Estimates for ideal, clean interfaces

| Crystal | Method | Remark | Result |
|---|---|---|---|
| Pm-3m CoGa(110) on I41/amd Mg2NF(101) | ML-r2SCAN+rVV10 | this method failed a lab check: work of separation | work per unit area to separate the interface into two free surfaces 0.9 J/m^2 |
| R-3m LiPb(11-20) on R-3m Bi4Te3(10-11) | ML-r2SCAN+rVV10 | this method failed a lab check: work of separation | work per unit area to separate the interface into two free surfaces 0.7 J/m^2 |
| VP(10-10) [P6_3/mmc]/LaGa2(0001) [P6/mmm] | ML-r2SCAN+rVV10 | - | work per unit area to separate the interface into two free surfaces 2.3 J/m^2 |
| TaAs2(20-1) [C2/m]/Ir2P(110) [Fm-3m] | ML-r2SCAN+rVV10 | - | work per unit area to separate the interface into two free surfaces 2.5 J/m^2 |
| BaMgF4(010) [Cmc2_1]/KZnF3(100) [Pm-3m] | ML-r2SCAN+rVV10 | - | work per unit area to separate the interface into two free surfaces 0.9 J/m^2 |
| F-43m SiC(110) on Pnma GdAlO3(100) | ML-r2SCAN+rVV10 | - | work per unit area to separate the interface into two free surfaces 3.1 J/m^2 |
| Fm-3m PbS(100) on F-43m TiCoSb(100) | ML-r2SCAN+rVV10 | - | work per unit area to separate the interface into two free surfaces 1.8 J/m^2 |
| K(110)–LaGaO3(010) (orthorhombic perovskite type) interface | ML-r2SCAN+rVV10 | this method failed a lab check: a work of adhesion's change between two substrates | reversible work per unit area to separate the interface into two free surfaces 1.7 J/m^2 |
| Gd2BiO2(001) [I4/mmm]/WC(10-10) [P-6m2] | ML-r2SCAN+rVV10 | - | work per unit area to separate the interface into two free surfaces 3.3 J/m^2 |
| InTe(100) [Fm-3m]/NaLuS2(10-14) [R-3m] | ML-r2SCAN+rVV10 | this method failed a lab check: work of separation | work per unit area to separate the interface into two free surfaces 0.4 J/m^2 |
| Cmcm ScGe(001) on Im-3m Fe(110) | ML-r2SCAN+rVV10 | - | work per unit area to separate the interface into two free surfaces 3 J/m^2 |
| BaAg5(0001) [P6/mmm]/Ag3Sn(100) [Pmmn] | ML-r2SCAN+rVV10 | - | work per unit area to separate the interface into two free surfaces 1.8 J/m^2 |
| YRh2(111) [Fd-3m]/ZrO2(111) [Fm-3m] | ML-r2SCAN+rVV10 | this method failed a lab check: work of separation | work per unit area to separate the interface into two free surfaces 1.9 J/m^2 |
| P63/mmc Zr(10-10) on Fm-3m Cs2PbCl6(100) | ML-r2SCAN+rVV10 | this method failed a lab check: work of separation | work per unit area to separate the interface into two free surfaces 1.6 J/m^2 |
| Ca(111)–Ta2Si(101) (CuAl2 type) interface | ML-r2SCAN+rVV10 | this method has passed no lab check, and failed one on pairs that react | reversible work per unit area to separate the interface into two free surfaces 2 J/m^2 |
| Ba2ZnN2(101) [I4/mmm]/ThCl4(101) [I4_1/amd] | ML-r2SCAN+rVV10 | - | work per unit area to separate the interface into two free surfaces 0.4 J/m^2 |
| Cmcm YGe3(001) on P4/mmm NbIr(100) | ML-r2SCAN+rVV10 | - | work per unit area to separate the interface into two free surfaces 3.7 J/m^2 |
| Hf3AlN(001) [Cmcm]/HfC(100) [Fm-3m] | ML-r2SCAN+rVV10 | - | work per unit area to separate the interface into two free surfaces 2.9 J/m^2 |
| Ti8C5(01-12) [R-3m]/SrMg2As2(10-11) [P-3m1] | ML-r2SCAN+rVV10 | this method failed a lab check: work of separation | work per unit area to separate the interface into two free surfaces 1.1 J/m^2 |
| V3Sb(110) [Pm-3n]/VNi3(112) [I4/mmm] | ML-r2SCAN+rVV10 | - | work per unit area to separate the interface into two free surfaces 4.9 J/m^2 |
| LaCd(110) [Pm-3m]/Pt(100) [Fm-3m] | ML-r2SCAN+rVV10 | - | work per unit area to separate the interface into two free surfaces 4.5 J/m^2 |
| VP(10-10) [P6_3/mmc]/PaIr3(110) [Pm-3m] | ML-r2SCAN+rVV10 | - | work per unit area to separate the interface into two free surfaces 3.9 J/m^2 |
| YSe(100) [Fm-3m]/Li2S(110) [Fm-3m] | ML-r2SCAN+rVV10 | this method failed a lab check: work of separation | work per unit area to separate the interface into two free surfaces 0.5 J/m^2 |
| R-3m PtCoO2(11-20) on F-43m InSb(100) | ML-r2SCAN+rVV10 | this method failed a lab check: work of separation | work per unit area to separate the interface into two free surfaces 1.6 J/m^2 |